Q: What does ML-r2SCAN+rVV10 with HSE06 band edges give for Ga on Mg's site in SrMg2P2 (P-3m1) (in the growth that favours it most) (remark: further charges may be stable)?
A: The formation energy with the Fermi level at midgap is 0.1 eV.

Task: estimate the ML model of the study of a defect (r2SCAN, against HSE06's band edges) result for an interstitial tellurium atom in orthorhombic perovskite PbZrO3 (Pbam) (remark: further charges may be stable).
Answer: defect formation energy for a midgap Fermi level, minimized over the allowed atomic chemical potentials 4.4 eV

Q: What does ML-r2SCAN with HSE06 band edges give for oxygen-site carbon in Si5O(PO4)6 (R-3) (under the most favorable growth conditions for the defect) (remark: further charges may be stable)?
A: The formation energy with the Fermi level at midgap is 4.8 eV.

Task: estimate the ML model of the study of a defect (r2SCAN, against HSE06's band edges) result for tellurium-site nickel in CsBiTe2 (R-3m) (remark: further charges may be stable).
Answer: defect formation energy for a midgap Fermi level, minimized over the allowed atomic chemical potentials 1.9 eV

Q: What does an ML model of the study of a defect (r2SCAN+rVV10, against HSE06's band edges, with one trapped carrier's self-interaction removed) give for cadmium-site indium in CdBe4Te5 (I-4m2) (remark: further charges may be stable)?
A: The defect formation energy for a midgap Fermi level, minimized over the allowed atomic chemical potentials is 0.7 eV.

Q: What does ML-r2SCAN+rVV10 with HSE06 band edges give for a boron-on-silver antisite in AgBe2BTe4 (I-42m) (under the most favorable growth conditions for the defect) (remark: further charges may be stable)?
A: The formation energy with the Fermi level at midgap is 2.6 eV.

Task: estimate the ML-r2SCAN with HSE06 band edges result for oxygen-site carbon in Na2HfSi2O7 (P-1) (under the most favorable growth conditions for the defect) (remark: further charges may be stable).
Answer: formation energy with the Fermi level at midgap 3.9 eV

Task: estimate the ML-r2SCAN+rVV10 with HSE06 band edges result for hafnium-site aluminum in HfSe2 (P-3m1) (under the most favorable growth conditions for the defect) (remark: further charges may be stable).
Answer: formation energy with the Fermi level at midgap 0.5 eV

Task: estimate the ML-r2SCAN+rVV10 with HSE06 band edges result for selenium-site fluorine in Bi2Se2S (Pnma) (under the most favorable growth conditions for the defect) (remark: further charges may be stable).
Answer: formation energy with the Fermi level at midgap 0.2 eV

Task: estimate the ML-r2SCAN with HSE06 band edges result for oxygen-site nitrogen in Sr2MgGe2O7 melilite (under the most favorable growth conditions for the defect) (remark: further charges may be stable).
Answer: formation energy with the Fermi level at midgap 2.6 eV

Task: estimate the ML-r2SCAN+rVV10 with HSE06 band edges result for N on Se's site in Cd4Te3Se (P-43m) (in the growth that favours it most) (remark: further charges may be stable).
Answer: formation energy with the Fermi level at midgap 2.8 eV

Q: What does ML-r2SCAN with HSE06 band edges give for interstitial O in Hf3ON3Cl (R-3m) (in the growth that favours it most) (remark: further charges may be stable)?
A: The formation energy with the Fermi level at midgap is 2.6 eV.